Learned estimates of DFT results for materials that may not exist.

We ran ML-r2SCAN+D3 on Se0.66Ge0.26As0.08 glass (remark: a learned potential made the glass) and found that its predicted bandgap energy with band tails omitted is 1.73 eV.

When Te0.82Se0.08Sb0.06Ga0.04 glass is calculated with ML-hybrid DFT (HSE06) (remark: a learned potential made the glass), the predicted bandgap energy with band tails omitted is 1.14 eV.

When Se0.82Ga0.12Ge0.06 glass is calculated with ML-r2SCAN+D3 (remark: a learned potential made the glass), the predicted bandgap energy with band tails omitted is 1.43 eV.

When S0.57Ge0.24Ga0.12Sb0.07 glass is calculated with ML-r2SCAN+D3 (remark: a learned potential made the glass), the predicted bandgap energy with band tails omitted is 1.91 eV.

We ran ML-hybrid DFT (HSE06) on Se0.7Ge0.18As0.12 glass (remark: a learned potential made the glass) and found that its predicted bandgap energy with band tails omitted is 2.37 eV.

When Al0.47Si0.31Sr0.22O1.55 glass is calculated with ML-hybrid DFT (HSE06) (remark: a learned potential made the glass), the predicted electronic band gap taking tail states into account is 5.33 eV.

When Y0.46Si0.44Sr0.1O1.67 glass is calculated with ML-DFT (r2SCAN) (remark: a learned potential made the glass), the predicted electronic band gap taking tail states into account is 4.53 eV.

When aluminum scandium tantalum oxynitride glass (Al0.63Sc0.21Ta0.16O1.446N0.143) is calculated with ML-hybrid DFT (HSE06) (remark: a learned potential made the glass), the predicted electronic band gap taking tail states into account is 4.52 eV.

We ran ML-DFT (r2SCAN) on tellurium yttrium oxynitride glass (Te0.64Y0.36O1.585N0.157) (remark: a learned potential made the glass) and found that its predicted electronic band gap taking tail states into account is 2.52 eV.

When amorphous Ge29Te40Se31 is calculated with ML-r2SCAN+D3 (remark: a learned potential made the glass), the predicted bandgap energy with band tails omitted is 1.15 eV.

When As₄₄Sb₁₃Se₄₃ glass is calculated with ML-r2SCAN+D3 (remark: a learned potential made the glass), the predicted bandgap energy with band tails omitted is 1.49 eV.

We ran ML-r2SCAN+D3 on amorphous Ga22Si3Sb75 (remark: a learned potential made the glass) and found that its predicted bandgap energy with band tails omitted is 1.13 eV.

When Al0.6Y0.32Mg0.08O1.46 glass is calculated with ML-hybrid DFT (HSE06) (remark: a learned potential made the glass), the predicted electronic band gap taking tail states into account is 5.17 eV.

When amorphous Si68Sc32 oxide is calculated with ML-hybrid DFT (HSE06) (remark: a learned potential made the glass), the predicted electronic band gap taking tail states into account is 5.63 eV.

We ran ML-DFT (r2SCAN) on amorphous Si41Sr36Mg14La9 oxide (remark: a learned potential made the glass) and found that its predicted electronic band gap taking tail states into account is 4.25 eV.

When Se0.54Sb0.46 glass is calculated with ML-hybrid DFT (HSE06) (remark: a learned potential made the glass), the predicted bandgap energy with band tails omitted is 1.66 eV.